Machine-learning estimates, not calculations

Formula; Functional; Ideal work of separation [J/m²]
hexagonal TaS2(0001) grown on orthorhombic PdGe(111); ML-estimated r2SCAN+rVV10; 1.14
rhombohedral MoB2(01-12) grown on orthorhombic MoGe2(001); ML-estimated r2SCAN+rVV10; 3.38